Rough figures, taken from calculations and perturbed at random

approximate HSE06 run on orthorhombic Si2N2O, interstitial Hf atom with charge +2, unpaired electrons: 2 finished: migration barrier (along [0 0 1]) = 0.78 eV
approximate HSE06 run on monoclinic HfO2 (space group P21/c), substitutional Zr on the Hf sublattice beside Ti on the Hf site finished: ε(+1/0) − E_V = -0.07 eV
approximate HSE06 run on 4H-SiC, single Ge atom replacing Si immediately neighbouring Be occupying one Si site (remark: Be_Si–Ge_Si(+1) may not be converged; at or just beyond a band edge in HSE06) finished: transition level above valence band (+1/0) = 0.18 eV
approximate HSE06 run on hafnon, HfSiO4, La on the Hf sublattice and Si substituting for Hf side by side finished: E_B (neutral) = 0.44 eV
approximate HSE06 run on β-Si3N4, Ge on Si's site next to Mg on Si's site finished: energy gain upon Ge_Si(0) + Mg_Si(0) → Ge_Si–Mg_Si(0) = -0.23 eV
approximate HSE06 run on Al2O3, interstitial Ru atom, q = +1, corundum, unpaired electrons: 1 finished: migration barrier (within the (0 0 1) plane) = 2.89 eV
approximate HSE06 run on hexagonal GaN, Ga monovacancy adjacent to Ca at a site normally held by Ga (remark: the host may rearrange around Ca_Ga–v_Ga(0); the host may rearrange around Ca_Ga–v_Ga(-1); Ca_Ga–v_Ga can rearrange into a lower defect) finished: depth of the 0/-1 level below the CBM = 1.61 eV
approximate HSE06 run on monoclinic ZrO2 (space group P21/c), 1NN complex of La occupying one Zr site with interstitial H finished: binding energy (positive if they attract) (La_Zr(-1) + H_i(-1) → La_Zr–H_i(-2)) = 0.2 eV
approximate HSE06 run on hexagonal La2O3, O interstitial as a nearest neighbour of Al on the La sublattice (remark: the host may rearrange around Al_La–O_i(+2); the host may rearrange around O_i(+2)) finished: association energy for Al_La(0) + O_i(+2) → Al_La–O_i(+2) = 0.07 eV
approximate HSE06 run on bixbyite In2O3, Ga on In's site next to Ge on In's site finished: stabilization energy of the pair in Ga_In(0) + Ge_In(+1) → Ga_In–Ge_In(+1) = -0.23 eV
approximate HSE06 run on In0.5Ga0.5As, with In and Ga in alternate (001) planes (the real alloy is mostly random), one Be atom in place of a host Ga atom immediately neighbouring the Te-on-As substitution finished: binding energy in the neutral charge state = 1.11 eV
approximate HSE06 run on β-Ga2O3, 1NN complex of the N-on-O substitution with the F_O substitutional defect (remark: F_O–N_O(+4) may not be converged) finished: binding energy of the complex formed via F_O(+1) + N_O(+3) → F_O–N_O(+4) = -1.58 eV
approximate HSE06 run on wurtzite AlN (space group P63mc), B_Al-Y_Al complex finished: ε(+1/0) − E_V = 0.55 eV
approximate HSE06 run on α-quartz SiO2, nearest-neighbour configuration of substitutional C on the O site and the Zr-on-Si substitution (remark: C_O–Zr_Si(+4) has rearranged away from the named sites; C_O–Zr_Si(+4) may not be converged; C_O–Zr_Si(+3) has rearranged away from the named sites; C_O–Zr_Si(+3) may not be converged; the host may rearrange around C_O–Zr_Si(+4); a lower state of C_O–Zr_Si(+4) may be missing) finished: ε(+4/+3) − E_V = 0.45 eV
approximate HSE06 run on bixbyite Sc2O3, Al on Sc's site next to a vacancy of Sc (remark: the host may rearrange around Al_Sc–v_Sc(+1)) finished: location of ε(+1/0) above the valence band edge = 1.39 eV
approximate HSE06 run on rutile GeO2, 1NN complex of Sb on the Ge sublattice with a single Sb atom replacing Ge finished: association energy for Sb_Ge(+1) + Sb_Ge(+1) → Sb_Ge–Sb_Ge(+2) = -0.24 eV
approximate r2SCAN run on ZrSiO4, Ag interstitial with charge +1, zircon-type finished: migration barrier (along [0 0 1]) = 0.38 eV
approximate r2SCAN run on ZnSe (space group F-43m), interstitial arsenic diffusion, zinc-blende, charge +1 finished: migration energy (in all three dimensions) = 0.71 eV
approximate HSE06 run on HfZrO4 (space group Pc), Al on Hf's site next to interstitial H, an ordered alloy finished: association energy for Al_Hf(0) + H_i(+1) → Al_Hf–H_i(+1) = 0.24 eV
approximate HSE06 run on silicon, nearest-neighbour pair of C substituting for Si and an interstitial H atom finished: complex binding energy, C_Si(0) + H_i(-1) → C_Si–H_i(-1) = 0.89 eV
approximate r2SCAN run on Y2O3 (space group Ia-3), interstitial Pt [+2], bixbyite finished: rate-limiting migration barrier (in all three dimensions) = 1.12 eV
approximate HSE06 run on C (space group Fd-3m), Ge in place of one C atom paired with S replacing a C atom finished: binding energy (positive if they attract) (Ge_C(0) + S_C(-1) → Ge_C–S_C(-1)) = -0.08 eV
approximate HSE06 run on zinc-blende ZnS, complex of Ag substituting for Zn and Al on the Zn site finished: +1/0 thermodynamic level below the CBM = 2.72 eV
approximate r2SCAN run on BeO (space group P63mc), Ar migration by the interstitial mechanism, wurtzite, charge 0 finished: activation energy for migration (in all three dimensions) = 1.45 eV